Machine-learning estimates, not calculations

Bi2GeTe4(0001) covered by Bi2Te2Se(0001) | ML-estimated r2SCAN+rVV10 | interfacial work of separation 0.3 J/m2
Ti2AlN(0001) covered by V(110) | ML-estimated r2SCAN+rVV10 | interfacial work of separation 4.94 J/m2
LaGa2(10-12) covered by In(001) | ML-estimated r2SCAN+rVV10 | interfacial work of separation 1.82 J/m2
BeO(11-20) covered by AlO2H(100) | ML-estimated r2SCAN+rVV10 | interfacial work of separation 0.46 J/m2
P63/mmc Hf(10-11) on Cmcm Nb2B3(111) | ML-estimated r2SCAN+rVV10 | interfacial work of separation 4.23 J/m2
CoSn2(110) covered by Cu3Au(110) | ML-estimated r2SCAN+rVV10 | interfacial work of separation 2.31 J/m2
Fm-3m La(100) on P6/mmm BaAg5(11-21) | ML-estimated r2SCAN+rVV10 | interfacial work of separation 1.84 J/m2
InGaP2(100) [zincblende (110)] covered by RbCaF3(100) | ML-estimated r2SCAN+rVV10 | interfacial work of separation 0.51 J/m2
CoAl(110)–MoO3(100) interface | ML-estimated r2SCAN+rVV10 (remark: this method failed a lab check: a work of adhesion's change between two substrates) | interfacial work of separation 1.54 J/m2
Ba2CaWO6(001) covered by Cs(100) | ML-estimated r2SCAN+rVV10 (remark: this method failed a lab check: work of separation) | interfacial work of separation 0.73 J/m2
Cu2HgSiSe4(110) covered by Cu2CdSiSe4(110) | ML-estimated r2SCAN+rVV10 | interfacial work of separation 0.57 J/m2
SrMg2Bi2(0001) covered by Ta3AlC2(0001) | ML-estimated r2SCAN+rVV10 (remark: this method failed a lab check: work of separation) | interfacial work of separation 2.05 J/m2
LaCu2(0001) covered by Cu3Sn(021) | ML-estimated r2SCAN+rVV10 | interfacial work of separation 2.41 J/m2
PdGa(100) covered by Rh2P(100) | ML-estimated r2SCAN+rVV10 | interfacial work of separation 3.47 J/m2
HfC(100) covered by Ti2N(110) | ML-estimated r2SCAN+rVV10 | interfacial work of separation 2.78 J/m2
P-3m1 TiTe2(0001) on Fm-3m HfN(100) | ML-estimated r2SCAN+rVV10 | interfacial work of separation 1.5 J/m2
InSe(0001) (P6_3/mmc) covered by t-ZrO2(101) | ML-estimated r2SCAN+rVV10 | interfacial work of separation 0.32 J/m2
Pm-3m NdZn(100) on P63/mmc La(0001) | ML-estimated r2SCAN+rVV10 | interfacial work of separation 2.03 J/m2
Fm-3m Cu(111) on I4/mcm Ni2B(101) | ML-estimated r2SCAN+rVV10 | interfacial work of separation 3.64 J/m2
CrB4(101) covered by YbIn(100) | ML-estimated r2SCAN+rVV10 | interfacial work of separation 2.93 J/m2
Cr(100) covered by CuAl(001) | ML-estimated r2SCAN+rVV10 | interfacial work of separation 3.4 J/m2
Cmcm ScSi(010) on Cmcm ZrTe5(010) | ML-estimated r2SCAN+rVV10 | interfacial work of separation 1.06 J/m2
RuP2(101) covered by SrHg(100) | ML-estimated r2SCAN+rVV10 (remark: this method failed a lab check: work of separation) | interfacial work of separation 2.21 J/m2
CoSn2(110) covered by Bi(0001) | ML-estimated r2SCAN+rVV10 | interfacial work of separation 0.81 J/m2